Estimates for ideal, clean interfaces

{"formula": "Zr5Te4 (100) deposited on Fe (100)", "xc": "surrogate r2SCAN+rVV10", "work per unit area to separate the interface into two free surfaces [J m-2]": 1.9}
{"formula": "P6/mmm YCo5(0001) on Pm-3m CsAu(110)", "xc": "surrogate r2SCAN+rVV10", "remark": "this method failed a lab check: work of separation", "work per unit area to separate the interface into two free surfaces [J m-2]": 1.5}
{"formula": "P6/mmm NbB2(0001) on P63/mmc PtSn(10-10)", "xc": "surrogate r2SCAN+rVV10", "work per unit area to separate the interface into two free surfaces [J m-2]": 3.2}
{"formula": "I4/mcm Pt3Ge(112) on P21/m TiS3(10-1)", "xc": "surrogate r2SCAN+rVV10", "remark": "this method failed a lab check: work of separation", "work per unit area to separate the interface into two free surfaces [J m-2]": 1.3}